None of the values below was calculated or measured; each is a machine-learned estimate of what the named method would yield. Some random noise has been added.

With the ML-predicted DFT (r2SCAN) functional, the dopant segregation energy (best interface site relative to the semiconductor interior, negative if the interface is preferred) for interstitial iron at the Ge (111) face beneath a layer of Pd₂Si (Fe2P type) (remark: an idealized interface) works out to -2.0 eV.
ML-predicted DFT (r2SCAN) puts the segregation energy (energy change on moving the dopant from inside the semiconductor to its most stable interface site) for the Co_i defect at an interface site in the Li (bcc)/Si (001) stack (remark: an idealized interface) at -1.1 eV.
Using ML-predicted DFT (r2SCAN), we find that the dopant segregation energy (positive if the dopant prefers the semiconductor interior to every interface site) for Lu (hcp) on Si (111) with a single aluminum interstitial at the interface (remark: an idealized interface) is about -3.0 eV.
[ML-predicted DFT (r2SCAN)] The interface segregation energy (referenced to the dopant inside the semiconductor, negative if the best interface site attracts it) for the Ru_i defect at the interface of Nb₃Ge on Si (001) (remark: an idealized interface) is -3.28 eV.
Note that the ML-predicted DFT (r2SCAN) bulk-to-interface segregation energy for the Sn/Si (110) interface with tin on the Si sublattice (remark: an idealized interface) is -0.2 eV.
Checked the ML-predicted DFT (r2SCAN) interfacial segregation energy for the nickel interstitial at the interface of Si (110) with an overlayer of Ga (α-gallium) (remark: an idealized interface) and got about -1.6 eV.
Q: What is the ML-predicted DFT (r2SCAN) dopant segregation energy (positive if the dopant prefers the semiconductor interior to every interface site) for interstitial aluminum placed at the HfGe₂-on-Si (110) interface (remark: an idealized interface)? A: -2.7 eV.
For the Mg_Si substitutional defect at the interface of Si (001) with an overlayer of Pt₂Ge (remark: an idealized interface), the interface segregation energy (lowest-energy interface site minus semiconductor bulk site) expected from ML-predicted DFT (r2SCAN) is -3.95 eV.
Our ML-predicted DFT (r2SCAN) estimate of the bulk-to-interface transfer energy (dopant energy at the best interface site minus that in the semiconductor) for an interstitial silver atom at the junction of W₅Si₃ and Si (111) (remark: an idealized interface) is about -2.1 eV.
The short answer is that the ML-predicted DFT (r2SCAN) interfacial segregation energy (energy at the preferred interface site, taking the semiconductor interior as zero) for an extra cobalt atom between lattice sites at the boundary between Si (111) and a film of Pd (remark: an idealized interface) is -1.62 eV.
Entry for the Hf_i defect where Nb₃Ge (A15) meets Ge (111) (remark: an idealized interface): ML-predicted DFT (r2SCAN) segregation energy (minimum dopant energy over interface sites minus its energy within the semiconductor) = about -2.4 eV.
For a system consisting of the tin-on-Si substitution located at the Si (110)/HfRu boundary (remark: an idealized interface), the ML-predicted DFT (r2SCAN) interface segregation energy is about -1.0 eV.
The value we adopt for the ML-predicted DFT (r2SCAN) interfacial segregation energy of a substitutional selenium atom at the ScPt₃ (relaxed from COD 1523300)/Si (111) interface (remark: an idealized interface) is -1.9 eV.
ML-predicted DFT (r2SCAN) puts the best-site segregation energy (interface minus semiconductor interior) for one zinc atom in place of a host Si atom at the buried interface of YAs (rock salt)-covered SiGe (001) (remark: an idealized interface) at -2.0 eV.
The ML-predicted DFT (r2SCAN) prediction for the bulk-to-interface segregation energy of the boron-on-Si substitution at the interface of Sr on SiGe (001) (remark: an idealized interface) is about 0.1 eV.
According to ML-predicted DFT (r2SCAN), the segregation energy (energy change on moving the dopant from inside the semiconductor to its most stable interface site) for bismuth on the Si sublattice at the buried interface of CuAl-covered Si (110) (remark: an idealized interface) equals -1.49 eV.
Within the ML-predicted DFT (r2SCAN) approximation, the interfacial segregation energy (energy at the preferred interface site, taking the semiconductor interior as zero) for one nitrogen atom in an interstitial position located at the Si (001)/Lu₅Si₃ boundary (remark: an idealized interface) takes the value -2.4 eV.
